{"compound": "MgSc2S4", "space_group": "C2/m", "method": "ML-r2SCAN+rVV10", "electron effective mass me* along the c direction [m_0]": 0.84}